Estimated by a model fitted to DFT

crystal  system  theory  remark  ε(0/-1) above the valence band maximum [eV]
polar orthorhombic HfO2  Y on the Hf sublattice next to an interstitial Ni atom  ML-predicted HSE06  shallow levels aren't counted  3.43